Estimates, from a fitted model

Columns: ML-estimated E_g [eV]; ML-estimated formation enthalpy per atom [eV per atom]; ML-estimated thermal conductivity λ [W/(m K)]; ML-estimated Debye temperature [K]; ML-estimated volume per atom [Å³]
AlAgTe<sub>1.2</sub>S<sub>0.8</sub> | 2.5 -0.61 0.67 210 25.7
CuGa<sub>0.34</sub>Al<sub>0.66</sub>O<sub>2</sub> | 3.0 -2.09 5.4 560 10.58
Ba2CdSe2.7S0.3 | 2.5 -1.81 0.72 200 30.6
CsAsS<sub>6</sub> | 2.4 -0.46 0.98 170 27.7
Eu<sub>0.92</sub>Gd<sub>0.08</sub>FeO<sub>3</sub> | 2.0 -2.69 4.07 450 11.64
CsBa<sub>2</sub>Ta<sub>3</sub>O<sub>10</sub> | 3.6 -3.16 1.71 340 15.37
FeSnS<sub>2</sub> | 0.78 -0.51 2.19 270 20.1
Sn0.98Ge0.02S | 1.1 -0.52 1.27 220 24.4